Estimates for ideal, clean interfaces

ML-estimated r2SCAN+rVV10 run on Pnnm CuSe2(010)/P63mc AlN(10-10) interface (remark: this method failed a lab check: work of separation) finished: work of separation = 1.2 J/m²
ML-estimated r2SCAN+rVV10 run on Pm-3m CoAl(110)/Pnma SrZrO3(001) interface (remark: this method failed a lab check: work of separation) finished: work of separation = 1.57 J/m²